Surrogate-model predictions

CsCl-type HoHg(100) on hexagonal Mg(0001)
functional: ML-predicted r2SCAN+rVV10
ideal work of separation: 1.72 J/m²

ferroelectric orthorhombic HfO2(100) on trigonal MgI2(0001)
functional: ML-predicted r2SCAN+rVV10
ideal work of separation: 0.26 J/m²

MAX-phase Zr2InN(10-10) on hexagonal Mg(10-11)
functional: ML-predicted r2SCAN+rVV10
ideal work of separation: 1.3 J/m²

C15 PrMg2(110) on cubic TmAu(100)
functional: ML-predicted r2SCAN+rVV10
ideal work of separation: 2.45 J/m²

tetragonal WSi2(110) on L21 Co2FeAl(110)
functional: ML-predicted r2SCAN+rVV10
ideal work of separation: 4.21 J/m²

Pnma GeS(100) on I4/mcm BaTe2(100)
functional: ML-predicted r2SCAN+rVV10
ideal work of separation: 0.4 J/m²

Fd-3m LiZn(111) on Pnma PdGe(011)
functional: ML-predicted r2SCAN+rVV10
ideal work of separation: 1.89 J/m²

orthorhombic SrZrO3(010) on tetragonal AgAlS2(101)
functional: ML-predicted r2SCAN+rVV10
ideal work of separation: 1.2 J/m²